# Neural-network predictions for materials that may not exist

ScLaO3 (space group Pnma, #62), Mg substitutional on La (Mg_La)
functional: ML-r2SCAN with HSE06 band edges
remark: further charges may be stable
acceptor ionization energy (0/−): 0.79 eV

Te6H8N4O4 (space group Cc, #9)
functional: ML-r2SCAN+rVV10
average electron effective mass: 0.82 m0

La2S (0001) surface (space group R-3m, #166)
functional: ML-r2SCAN meta-GGA
E_surf: 0.73 J m-2

ZrYNaS4 (space group P2/m, #10), Zr vacancy migration, ion charge: 1, path: the easiest
functional: ML-HSE06 on a learned potential's paths
diffusion barrier: 1.43 eV

SrYSiGeIr (space group Cmcm)
functional: ML-r2SCAN meta-GGA
intraband plasma frequency: 3.18 eV

Cu(001) coating on rutile-structured MgF2(100)
functional: ML-r2SCAN+rVV10 with HSE06 band edges
Schottky barrier height for electrons: 2.56 eV

WTbO4Br (space group P-1, #2)
functional: ML-r2SCAN meta-GGA
isotope-pure κph at T = 300 K, averaged over directions (BTE, r2SCAN): 1.41 W/mK

IrMo2Ti8 (space group C2/m, #12)
functional: ML-r2SCAN meta-GGA
room-temperature resistivity: 96 μΩ·cm

Fe2YLaBa4O10 (010) surface (space group Cmc2_1, #36), from the bulk band edges
functional: ML-r2SCAN meta-GGA
ionization potential: 3.72 eV

single-layer MoSi2N4 on a Pd(100) electrode
functional: ML-r2SCAN+rVV10
work per unit area to rigidly separate the interface: 0.70 J m-2

CuGa2 on O-terminated diamond(111)
functional: ML-r2SCAN with HSE06 band edges
remark: this method failed a lab check
Schottky barrier height for electrons: 4.28 eV

YMgPd4Rh2 (space group R-3m)
functional: ML-r2SCAN meta-GGA
bulk elastic modulus: 149 GPa

GeSe2O6 (space group P2_1/c, #14), F substitutional on O (F_O)
functional: ML-r2SCAN with HSE06 band edges
remark: further charges may be stable
(+/0) level relative to the valence band maximum: 2.72 eV

non-crystalline Zr0.4Ti0.38B0.22
functional: ML-r2SCAN meta-GGA
remark: a learned potential made the glass; the modulus is about 15% above a fully relaxed glass's
Young's modulus: 104 GPa

MnSb2Te (space group R3m)
functional: ML-HSE06 hybrid DFT
formation energy: -0.18 eV atom⁻¹

NaTiSi2NiO7 (space group R3, #146)
functional: ML-HSE06 hybrid DFT
predicted energy band gap: 2.35 eV

Tc4WTaZr4N5 (space group Pma2, #28)
functional: ML-DFT (PBEsol)
bulk elastic modulus: 290 GPa

Cs2UCl6 (space group Fm-3m)
functional: ML-r2SCAN+rVV10 and HSE06
static dielectric constant ε0: 5.74

HfNb14Mg (space group Cmmm)
functional: ML-r2SCAN meta-GGA
intraband plasma frequency: 4.97 eV

Al3Mn4 (space group P6/mmm, #191)
functional: ML-r2SCAN meta-GGA
room-temperature resistivity: 33.2 μΩ·cm

junction between AlSb and In0.4375Al0.5Ga0.0625Sb, strained to InAs (001)
functional: ML-HSE06+SOC
remark: this method failed a lab check
VBO (first layer − the second layer): -0.35 eV

GeAuF5 (space group P-1, #2)
functional: ML-r2SCAN meta-GGA
hole effective mass mh*: 5.2 m0

silicon titanium oxynitride glass (Ti/(Si+Ti) = 0.1, N/(N+O) = 0.5)
functional: ML-r2SCAN+rVV10
remark: a learned potential made the glass
formation energy: -1.96 eV atom⁻¹

GaRu4Ge3 (310) surface (space group Im-3m, #229)
functional: ML-r2SCAN meta-GGA
energy of chlorine adsorption with the regularized-restored SCAN (r²SCAN) functional: -1.13 eV

Sn0.5Zr0.27Zn0.23O1.77 glass
functional: ML-r2SCAN+rVV10
remark: a learned potential made the glass
formation energy: -2.27 eV atom⁻¹

V2CuO4 (space group C2/c, #15)
functional: ML-r2SCAN+U
average electron effective mass: 5.1 m0

MoY2Ba3O9 (space group Pna2_1, #33)
functional: ML-HSE06 hybrid DFT
remark: without LO-TO splitting
maximum zone-center phonon frequency (no LO-TO splitting): 827 cm^-1

amorphous Mg64Si31La5 oxynitride with 8% N
functional: ML-r2SCAN meta-GGA
remark: a learned potential made the glass
formation energy: -2.80 eV atom⁻¹

single-layer PtS2 on an As(0001) electrode
functional: ML-r2SCAN+rVV10
work per unit area to rigidly separate the interface: 0.28 J m-2

BaMoO3(111)/YPd3(100) interface, fit 3
functional: ML-r2SCAN+rVV10
remark: this method failed a lab check
work of separation W_sep: 3.29 J m-2

Al5O7 (space group Pc, #7), neutral Al vacancy (V_Al), in the aluminum-rich limit
functional: ML-r2SCAN meta-GGA
defect formation energy: 0.61 eV

MoLa2 (110) surface (space group I4/mmm, #139)
functional: an ML model of the study of adsorption in HSE06 (starting from r2SCAN+rVV10's structures)
HSE06-calculated sulfur adsorption energy ΔE_S: -3.44 eV